Machine-learning estimates, not calculations

SiC [P63mc], W migration by the vacancy mechanism, 4H, on Si's site, paired with a vacancy of Si, charge -2 by ML-predicted r²SCAN → migration barrier 3.85 eV
HfO2 (hafnium oxide) [No. 29], Be-Sr pair (Be_i–Sr_Hf) by surrogate HSE06 (remark: shallow levels aren't counted) → charge-state transition level (0/+2) referenced to the VBM 0.83 eV
θ-Al2O3, migration of the C interstitial, neutral charge state by ML-estimated r²SCAN → migration barrier 1.53 eV
wurtzite GaN, Ge-As pair (Ge_Ga–As_Ga) by ML-predicted HSE06 → E_b (As_Ga^{0} + Ge_Ga^{+1} → (As_Ga-Ge_Ga)^{+1}, positive means attraction) 0.14 eV
monoclinic ZrO2, Si-In pair (Si_Zr–In_Zr) by ML-estimated HSE06 (remark: shallow levels aren't counted) → charge-state transition level (-3/-2) referenced to the VBM 5.05 eV